Surrogate-model predictions.

Calculations on the (103) surface plane of Ba₂SeF₂ (I4/mmm, no. 139) (from the bulk band edges) with ML-r²SCAN+rVV10 yield a valence band maximum below the vacuum level of 4.05 eV.
With ML-r²SCAN, we obtain for the (110) surface plane of scandium fluoride (ScF₃) (Cmcm, no. 63) a valence band maximum below the vacuum level of 10.27 eV.
Calculations on bismuth magnesium telluride (BiMg₂Te₂) (P6₃/mmc, no. 194) with ML-HSE yield a predicted band-gap energy of 0.00 eV.
With ML-r²SCAN, we obtain for ScRuRhGd intermetallic (Pmmm, no. 47) a bulk elastic modulus of 133 GPa.
Calculations on strontium zirconium antimonide (SrZrSb₂) (R3̄m, no. 166) with ML-r²SCAN+rVV10 yield a shear modulus G of 33.1 GPa.
With ML-r²SCAN with hybrid band edges, we obtain for amorphous Sr₀.₈Tm₀.₂O₁.₁ on 4H-SiC (remark: a learned potential made the glass; this method failed a lab check; 4f levels left out) a CBO (Sr₀.₈Tm₀.₂O₁.₁ − 4H-SiC) of -0.60 eV.
With ML-r²SCAN, we obtain for potassium rhenium sulfide (KReS₄) (I4₁/a, no. 88) a formation energy of -0.72 eV per atom.
Calculations on CoV₃(AsO₄)₆ (P1, no. 1) with ML-r²SCAN+U yield a CBM effective mass of 15.7 m_e.
Calculations on melt-quenched amorphous Si-Hf-O (cation ratio Si:Hf = 84:16) with ML-r²SCAN with HSE06's shift (remark: a learned potential made the glass; this method failed a lab check) yield a predicted optical gap E_opt from Tauc extrapolation of 6.51 eV.
Calculations on Pm₂Mn₃Tl₃ intermetallic (R3m, no. 160) with ML-r²SCAN yield a formation energy of -0.20 eV per atom.
Calculations on the (001) surface plane of barium tin oxide (Ba₂SnO₃) (I4₁/a, no. 88) with ML-r²SCAN+rVV10 yield a surface formation energy of 0.53 J m⁻².
With ML-r²SCAN with HSE06 band edges, we obtain for ScPd₂Ga on top of diamond (001) (remark: this method failed a lab check) a Schottky barrier height for electrons of 4.27 eV.